Estimates, from a fitted model

Columns: ML-estimated cell parameter a [Å]; ML-estimated formation energy [eV/atom]; ML-estimated average atomic volume [Å³]
C18La11W3 (No. 148): 10.55 -0.33 17.04
Lu0.13Nd0.87VO4 (I41/amd): 7.43 -3.16 14.26
Ba0.7Ca0.3CoPO (No. 186): 4.232 -1.72 17.45
Gd2Mn2O7 (Fd-3m): 9.70 -2.88 11.33
Ni4O12Sr5 (No. 158): 9.81 -2.09 12.53
AgScSe2 (No. 122): 5.447 -1.22 22.3
BiLuS (No. 216): 4.199 -1.39 25.2